Within ML-r2SCAN+rVV10, Ba3 Se5 V1 (space group P-1) is found to have an electron effective mass m* of 6.9 m₀.
Within ML-r2SCAN+rVV10, LiTlHfCl6 (space group P-31c) is found to have an electron effective mass m* of 2.42 m₀.
Within ML-r²SCAN, B2 Fe2 O7 Ra1 (space group R32) is found to have an electron effective mass m* of 31 m₀.
Co1 O24 Sb6 V3 (space group P1) was studied in ML-r2SCAN+U, where its electron effective mass m* equals 10.8 m₀.
ordered Zn0.2Cd0.8Te (space group I-4m2) was studied in ML-r2SCAN+rVV10, where its electron effective mass m* equals 0.103 m₀.
As1 K1 O6 Te1 (space group P312) was studied in ML-r²SCAN, where its electron effective mass m* equals 0.57 m₀.
Within ML-r2SCAN+rVV10, C15H13MnN2O4 (space group P-1) is found to have an electron effective mass m* of 8.3 m₀.
Within ML-r2SCAN+rVV10, Cd1 I8 Pb3 (space group P3m1) is found to have an electron effective mass m* of 0.54 m₀.
Within ML-r2SCAN+rVV10, KGa4I5 (space group I4/m) is found to have an electron effective mass m* of 0.34 m₀.
B5 Cd1 H6 I3 N3 S2 (space group C2/c) was studied in ML-r2SCAN+rVV10, where its electron effective mass m* equals 2.23 m₀.
Cl9 Mn3 Pb1 Tl1 (space group C2/c) was studied in ML-r2SCAN+rVV10, where its electron effective mass m* equals 2.50 m₀.
Within ML-r²SCAN, O8 Te1 W1 Zr1 (space group P-1) is found to have an electron effective mass m* of 0.88 m₀.